* amorphous Te66Pt34 oxide: ML-r2SCAN+rVV10 (remark: a learned potential made the glass) elastic modulus (E) 50.2 GPa
* a-(Ta2O5)0.802(HfO2)0.198: ML-r2SCAN+rVV10 (remark: a learned potential made the glass) elastic modulus (E) 96 GPa
* a-(ZnO)0.44(TiO2)0.37(CaO)0.19: ML-r2SCAN+rVV10 (remark: a learned potential made the glass) elastic modulus (E) 96 GPa
* a-(TeO2)0.708(La2O3)0.242(BaO)0.05: ML-r2SCAN+rVV10 (remark: a learned potential made the glass) elastic modulus (E) 45.6 GPa